A fitted model's guesses for materials that may not exist

With ML-r²SCAN, we obtain for cobalt manganese selenide (Co<sub>5</sub>MnSe<sub>8</sub>) in F-43m (remark: without LO-TO splitting) a top zone-centre optical mode of 288 cm-1.
With ML-r²SCAN, we obtain for Sb9NbO25 in I-4 (remark: without LO-TO splitting) a top zone-centre optical mode of 913 cm-1.
With ML-r²SCAN, we obtain for PrLa2B2C in I4/mmm (remark: without LO-TO splitting) a top zone-centre optical mode of 1157 cm-1.
Calculations on beryllium nickel carbide (Be<sub>2</sub>NiC) in R3m with ML-r²SCAN (remark: without LO-TO splitting) yield a top zone-centre optical mode of 939 cm-1.
Calculations on lithium manganese oxide (Li<sub>12</sub>MnO<sub>7</sub>) in R-3m with ML-r2SCAN+U (remark: without LO-TO splitting) yield a top zone-centre optical mode of 676 cm-1.
Calculations on ordered Al<sub>0.75</sub>Ga<sub>0.25</sub>Sb in P-43m with ML-r2SCAN+rVV10 (remark: without LO-TO splitting) yield a top zone-centre optical mode of 335 cm-1.
With ML-r2SCANh, we obtain for KY(IO<sub>3</sub>)<sub>3</sub>(OH) in P-1 (remark: without LO-TO splitting) a top zone-centre optical mode of 3208 cm-1.
With ML-r2SCAN+U+rVV10, we obtain for cesium nickel iodide (CsNiI<sub>3</sub>) in P6<sub>3</sub>/mmc (remark: without LO-TO splitting) a top zone-centre optical mode of 182 cm-1.
Calculations on iron indium telluride (FeIn<sub>2</sub>Te<sub>4</sub>) in P-3 with ML-r2SCAN+rVV10 (remark: without LO-TO splitting) yield a top zone-centre optical mode of 197 cm-1.
With ML-HSE, we obtain for zirconium thorium oxide (ZrThO<sub>4</sub>) in P2<sub>1</sub>2<sub>1</sub>2 (remark: without LO-TO splitting) a top zone-centre optical mode of 711 cm-1.
Calculations on lithium lead iron oxide (Li<sub>4</sub>PbFeO<sub>6</sub>) in C2 with ML-r2SCAN+U (remark: without LO-TO splitting) yield a top zone-centre optical mode of 594 cm-1.
With ML-r²SCAN, we obtain for Sr6PtO8 in Fm-3m (remark: without LO-TO splitting) a top zone-centre optical mode of 497 cm-1.